# Estimates from a network trained on simulations for known or invented materials

Compound & Space group & Case & Functional & Result \\
\hline
Ti4H6NiO6 & P21/c & - & ML-r2SCAN+U+rVV10 & B$_0$ 129 GPa \\
hexagonal Al9 Fe3 Ge2 P4 Sc6 Y3 & No. 189 & - & ML-r²SCAN & plasma energy 1.61 eV \\
tetragonal K4 O24 Pd2 Se3 Te3 & No. 82 & - & ML-r²SCAN & formation energy -1.05 eV per atom \\
orthorhombic Ge1 In2 Ir2 & No. 71 & - & ML-r²SCAN & formation energy -0.24 eV per atom \\
Sc5Al2C3 & R-3m & neutral C vacancy, C-rich & ML-r²SCAN & formation energy 1.05 eV \\
BiOI monolayer in contact with CoSi$_2$(111) & - & - & ML-r2SCAN+rVV10 & work of adhesion W$_{adh}$ for rigid separation 0.28 J/m^2 \\
LaNi2PtB & Cmcm & - & ML-r²SCAN & predicted electronic band gap 0.00 eV \\
O13H12AlCl3N2 & P-1 & - & ML-r2SCAN+rVV10 & formation energy -0.86 eV per atom \\